Calculated results with some random noise added

WS2, interstitially diffusing Pd, q = 0, bulk 2H by approximate HSE06 -> diffusion barrier (within the (0 0 1) plane) 0.68 eV
ZnTe (space group F-43m), diffusing C interstitials with charge -2, zinc-blende by approximate r2SCAN -> activation energy for migration (in all three dimensions) 1.05 eV
AlAs (space group F-43m), diffusing Ta interstitials in charge state +2, zinc-blende, unpaired electrons: 3 by approximate r2SCAN (remark: If the spin changes on the way, to 1 unpaired electrons, the barrier in r2SCAN could be as low as 2.27 eV; If the spin changes on the way, to 1 unpaired electrons, the barrier in HSE06 could be as low as 2.34 eV) -> activation energy for migration (in all three dimensions) 2.81 eV
SiC (space group F-43m), Sb migration by the vacancy mechanism, 3C, on Si's site, paired with a vacancy of Si, charge 0, unpaired electrons: 1 by approximate r2SCAN -> diffusion barrier (in all three dimensions) 4.45 eV
zinc-blende GaP, diffusing H interstitials, q = +1 by approximate r2SCAN -> migration barrier (in all three dimensions) 0.19 eV
zinc-blende BAs, interstitial Cl atoms with charge +1 by approximate r2SCAN -> migration enthalpy (in all three dimensions) 1.54 eV
AlN, interstitial Sn atoms in charge state +4, wurtzite by approximate HSE06 (remark: r2SCAN's barrier changed by -0.40 eV from the smaller supercell to the larger, so it may not be converged in the cell's size; In r2SCAN a form with the displaced host atom further from the guest, or the host further rearranged, lies up to 0.5 eV below the lowest compact form) -> migration barrier (within the (0 0 1) plane) 2.88 eV
MoS2 (space group P63/mmc), 0 state of Ta_i, bulk 2H, unpaired electrons: 5 by approximate r2SCAN (remark: In r2SCAN a form with the displaced host atom further from the guest, or the host further rearranged, lies up to 0.6 eV below the lowest compact form; If the spin changes on the way, to 1 unpaired electrons, the barrier in r2SCAN could be as low as 1.76 eV; If the spin changes on the way, to 3 unpaired electrons, the barrier in r2SCAN could be as low as 1.78 eV) -> migration enthalpy (within the (0 0 1) plane) 2.18 eV